Machine-learning estimates, not calculations

estimated r2SCAN+rVV10 run on GaO₂H(100) (Pnma) on a sodium lutetium sulfide (10-14) (R-3m) substrate finished: work per unit area to separate the interface into two free surfaces = 0.43 J/m2